Surrogate-model predictions

When Pm-3m CoGa(111) on Fm-3m Co2FeAl(111) is calculated with surrogate r²SCAN+rVV10, the ideal work of separation (W_sep) is 5.57 J/m2.
When a Rh(001) coating on CeO2(110) (fluorite structure) is calculated with surrogate r²SCAN+rVV10 (remark: this method failed a lab check: a work of adhesion's change between two substrates), the separation work is 1.96 J/m2.
When the MgCu2-type ScNi2(111)/orthorhombic PdGe(101) interface is calculated with surrogate r²SCAN+rVV10, the ideal work of separation (W_sep) is 3.33 J/m2.
When the 1T-PtTe2(0001)/tetragonal Sr4As2O(001) interface is calculated with surrogate r²SCAN+rVV10 (remark: this method failed a lab check: work of separation), the ideal work of separation (W_sep) is 0.64 J/m2.
We ran surrogate r²SCAN+rVV10 on the fluorite-type PtIn2(111)/cubic Ir(111) interface and found that its ideal work of separation (W_sep) is 3.07 J/m2.
We ran surrogate r²SCAN+rVV10 on the B2 NdHg(110)/orthorhombic Ir2Si(100) interface and found that its ideal work of separation (W_sep) is 3.73 J/m2.
We ran surrogate r²SCAN+rVV10 on the hexagonal LaGa2(10-12)/rutile-type IrO2(110) interface and found that its ideal work of separation (W_sep) is 3.49 J/m2.
When the cubic Nb3Pt(110)/orthorhombic BeSiN2(010) interface is calculated with surrogate r²SCAN+rVV10 (remark: this method failed a lab check: work of separation), the ideal work of separation (W_sep) is 3.06 J/m2.
When Fm-3m TaN(100) on Pm-3m BaSnO3(100) is calculated with surrogate r²SCAN+rVV10 (remark: this method failed a lab check: work of separation), the ideal work of separation (W_sep) is 2.64 J/m2.
We ran surrogate r²SCAN+rVV10 on the cubic HoTl(110)/anti-ThCr2Si2-type Gd2BiO2(001) interface and found that its ideal work of separation (W_sep) is 2.2 J/m2.
We ran surrogate r²SCAN+rVV10 on the cubic LaZn(111)/ζ-Fe2N-type W2C(010) interface and found that its ideal work of separation (W_sep) is 3.56 J/m2.
We ran surrogate r²SCAN+rVV10 on the hexagonal TaSi2(0001)/tetragonal YB4(100) interface and found that its ideal work of separation (W_sep) is 2.95 J/m2.
When the cubic CdSe(110)/cubic BeS(110) interface is calculated with surrogate r²SCAN+rVV10, the ideal work of separation (W_sep) is 0.25 J/m2.
When the orthorhombic GdAlO3(001)/t-ZrO2(100) interface is calculated with surrogate r²SCAN+rVV10, the ideal work of separation (W_sep) is 2.29 J/m2.
We ran surrogate r²SCAN+rVV10 on the hexagonal FeSn(10-10)/β-Co(100) interface and found that its ideal work of separation (W_sep) is 3.36 J/m2.
When the fcc Cu(111)/TiAl3-type NbGa3(001) interface is calculated with surrogate r²SCAN+rVV10, the ideal work of separation (W_sep) is 3.01 J/m2.